{"formula": "I5H2Br2S3", "sg": "P21/c", "xc": "ML-r²SCAN + SOC", "Eg (r2SCAN+SOC) [eV]": 1.25}
{"formula": "monoclinic PbLiBr₃", "sg": "#11", "xc": "ML-r²SCAN + SOC", "Eg (r2SCAN+SOC) [eV]": 2.95}